Rough figures, taken from calculations and perturbed at random

monoclinic HfO2 (P21/c), Si on Hf's site next to Si on Hf's site by approximate HSE06 -> charge-neutral pair binding energy 0.6 eV